Approximate values from a learned model for known or invented materials:

[ML-r2SCAN+rVV10] non-crystalline Ta₀.₉₃Bi₀.₀₇O₂.₄₃ (remark: a learned potential made the glass): per-atom formation energy = -2.95 eV atom⁻¹
[an ML model of a dielectric-dependent hybrid + SOC] SrSnO3/BiSc0.25Lu0.75O3 on BaSnO3(001) (remark: this method failed a lab check): ΔEv (SrSnO₃ relative to BiSc₀.₂₅Lu₀.₇₅O₃) = -1.45 eV
[ML-r²SCAN] Ga₇BPbSe₂₂ (space group #2): static dielectric constant ε0 = 14.9
[an ML model of the study of a defect (r2SCAN+rVV10, against HSE06's band edges)] WS₂ (space group #194), point defect Te_S (remark: further charges may be stable): defect formation energy (DFE) with EF at the center of the band gap, under defect-favoring growth conditions = 0.30 eV
[an ML model of a dielectric-dependent hybrid + SOC] Ba0.5Pb0.5Hf0.75Sn0.25O3/BiIn0.5Y0.5O3 on Ba0.5Pb0.5Hf0.75Sn0.25O3(001) (remark: this method failed a lab check): ΔEv (Ba₀.₅Pb₀.₅Hf₀.₇₅Sn₀.₂₅O₃ relative to BiIn₀.₅Y₀.₅O₃) = -0.61 eV
[ML-r²SCAN] CaZnF₄ (space group #62): formation energy per atom = -3.39 eV atom⁻¹
[ML-r²SCAN] Rh₂Si contact on c-BN (110): interfacial energy = 3.85 J m-2
[ML-r2SCAN+rVV10 with HSE06 band edges] V₂AlC (0001) (P6₃/mmc)/YTaO₄ (001) (P2/c) contact (remark: this method failed a lab check): electron Schottky barrier = 1.27 eV
[ML-r2SCAN+rVV10] film of Pt (111) on C (0001) (graphite type) (remark: this method failed a lab check): W_sep = 0.60 J m-2
[ML-r2SCAN+rVV10] Re(0001) on HfO2(001) (tetragonal zirconia structure) (remark: this method failed a lab check): W_sep = 1.56 J m-2
[ML-r²SCAN] Si3CuGa3Ge2 (space group P-62m): bulk elastic modulus = 81 GPa
[ML-r²SCAN] Rb₃CeBi₃S₈ (space group #31): optical dielectric constant calculated with r2SCAN = 6.78
[ML-r2SCAN+D3] non-crystalline Se₀.₆₈Ge₀.₂₆Ga₀.₀₆ (remark: a learned potential made the glass): estimated band gap (tail states excluded) = 1.65 eV
[ML-r²SCAN] In2AuAlAs2 (space group Pna21), (110) surface: surface energy per unit area = 0.49 J m-2
[ML-r2SCAN with HSE06 band edges] Pt₃Si contact on SiGe (001) (remark: this method failed a lab check): electron Schottky barrier = 0.82 eV
[ML-r2SCAN+rVV10] Al₇InGaB₇As₁₆ (space group #1): formation energy per atom = -0.27 eV atom⁻¹